Surrogate-model predictions

tetragonal PbTiO3(210) with a FeCo(110) overlayer by surrogate r2SCAN+rVV10 (remark: this method failed a lab check: work of separation) => ideal work of separation 1.9 J/m^2
HgCdO2(11-1) with a tetragonal GeO2(110) overlayer by surrogate r2SCAN+rVV10 => ideal work of separation 1.2 J/m^2
Ta3Al2C(100) with a Na(110) overlayer by surrogate r2SCAN+rVV10 => ideal work of separation 1.5 J/m^2
ScPt3(111) with a Nb(111) overlayer by surrogate r2SCAN+rVV10 => ideal work of separation 4 J/m^2
K2PtS2(001) with a Ta2Se(001) overlayer by surrogate r2SCAN+rVV10 (remark: this method failed a lab check: work of separation) => ideal work of separation 0.3 J/m^2
P4/mmm PdHg(111) on P-6m2 NbN(10-10) by surrogate r2SCAN+rVV10 => ideal work of separation 1.6 J/m^2
rutile-type GeO2(101) with a Cr(110) overlayer by surrogate r2SCAN+rVV10 (remark: this method failed a lab check: a work of adhesion's change between two substrates) => ideal work of separation 3.5 J/m^2
LuN(100) with a RuSi(100) overlayer by surrogate r2SCAN+rVV10 => ideal work of separation 2.6 J/m^2
Pm-3m YMg(110) on I-42d CuAlS2(101) by surrogate r2SCAN+rVV10 (remark: this method failed a lab check: work of separation) => ideal work of separation 1.9 J/m^2
Cmcm NiB(111) on P-6m2 WC(10-10) by surrogate r2SCAN+rVV10 => ideal work of separation 3.6 J/m^2
Imm2 Cu2SnTe3(010) on Fd-3m CoCr2O4(110) by surrogate r2SCAN+rVV10 (remark: this method failed a lab check: work of separation) => ideal work of separation 1 J/m^2
Nb(110) with a HfRu(100) overlayer by surrogate r2SCAN+rVV10 => ideal work of separation 5.1 J/m^2